# Learned estimates of DFT results for materials that may not exist (not simulated directly)

Calculations on BrNSr2 (#166) with ML-r2SCAN with spin–orbit coupling yield a conduction spin splitting of 0.0 meV.